Machine-learning estimates, not calculations

Crystal  Theory  Remark  Result
MnIr(110)/Zr₃O(101̄1)  ML-predicted r2SCAN+rVV10  -  ideal work of separation (W_sep) 3.87 J/m2
DyH₂(110)/ZnO(101̄0)  ML-predicted r2SCAN+rVV10  this method failed a lab check: work of separation  ideal work of separation (W_sep) 2.02 J/m2
YSb(100)/α-W(110)  ML-predicted r2SCAN+rVV10  -  ideal work of separation (W_sep) 2.48 J/m2
MgAl₂O₄(110)/cubic La₂O₃(110)  ML-predicted r2SCAN+rVV10  -  ideal work of separation (W_sep) 1.51 J/m2
α-W(110)/Ta₆S(101̄)  ML-predicted r2SCAN+rVV10  -  ideal work of separation (W_sep) 4.79 J/m2
Sb₂Te₃(0001)/HfSe₂(0001)  ML-predicted r2SCAN+rVV10  -  ideal work of separation (W_sep) 0.24 J/m2
WB(001)/Ti₂AlC(0001)  ML-predicted r2SCAN+rVV10  -  ideal work of separation (W_sep) 5.43 J/m2
CoSn(101̄0)/Pd₇Se₄(110)  ML-predicted r2SCAN+rVV10  -  ideal work of separation (W_sep) 2.99 J/m2
Nb₃Ge(100)/TiRe(100)  ML-predicted r2SCAN+rVV10  -  ideal work of separation (W_sep) 5.78 J/m2
P-6m2 WC(10-11) on I4/mmm TiAl3(101)  ML-predicted r2SCAN+rVV10  -  ideal work of separation (W_sep) 3.72 J/m2
HfSiS(001)/RuIn₃(101)  ML-predicted r2SCAN+rVV10  this method failed a lab check: work of separation  ideal work of separation (W_sep) 0.83 J/m2
K₂PdCl₄(100)/CaGeN₂(110)  ML-predicted r2SCAN+rVV10  -  ideal work of separation (W_sep) 0.4 J/m2
Pt(111)/PbBrF(001)  ML-predicted r2SCAN+rVV10  this method failed a lab check: work of separation  ideal work of separation (W_sep) 0.67 J/m2
Cmmm CdUO4(010) on P-3m1 CaMg2N2(10-11)  ML-predicted r2SCAN+rVV10  -  ideal work of separation (W_sep) 1.05 J/m2
P6/mmm ThNi2(0001) on I4/mmm Pt2Si(112)  ML-predicted r2SCAN+rVV10  -  ideal work of separation (W_sep) 3.67 J/m2
CuZn(110)/Na₂O(111) interface  ML-predicted r2SCAN+rVV10  this method failed a lab check: a work of adhesion's change between two substrates  separation work 0.74 J/m2
CoAl(110)/Si-terminated V₃Si(111) interface  ML-predicted r2SCAN+rVV10  this method has passed no lab check, and failed one on pairs that react  separation work 3.74 J/m2
Ni₃Se₂(101̄1)/Nb₅Te₄(110)  ML-predicted r2SCAN+rVV10  -  ideal work of separation (W_sep) 0.69 J/m2
LaCuO₃(101̄4)/LaRhO₃(001)  ML-predicted r2SCAN+rVV10  this method failed a lab check: work of separation  ideal work of separation (W_sep) 3.15 J/m2
Ta₅Ge₃(110)/BaI₂(101)  ML-predicted r2SCAN+rVV10  this method failed a lab check: work of separation  ideal work of separation (W_sep) 0.86 J/m2
CuPd(110)/brookite-type TiO₂(001) interface  ML-predicted r2SCAN+rVV10  this method failed a lab check: a work of adhesion's change between two substrates  separation work 1.2 J/m2
SrHg(110)/YNiBi(110)  ML-predicted r2SCAN+rVV10  this method failed a lab check: work of separation  ideal work of separation (W_sep) 1.43 J/m2
R-3m PtTe(0001) on Pnnm RuSb2(101)  ML-predicted r2SCAN+rVV10  this method failed a lab check: work of separation  ideal work of separation (W_sep) 1.09 J/m2
β-MoTe₂(001)/Ni₂B(211)  ML-predicted r2SCAN+rVV10  -  ideal work of separation (W_sep) 1.35 J/m2